Machine-learning estimates, not calculations

formula  method  interfacial work of separation [J/m^2]
fcc Al (100)/cubic HfRu (110)  surrogate r2SCAN+rVV10  3.54
rhombohedral Al₂O₃ (01-12)/cubic RuSi (110)  surrogate r2SCAN+rVV10  1.15
Pm-3m Ti3AlC(100) on P42/mnm RuO2(100)  surrogate r2SCAN+rVV10  5.39
Pm-3m YAg(110) on P21/m MoTe2(001)  surrogate r2SCAN+rVV10  1.45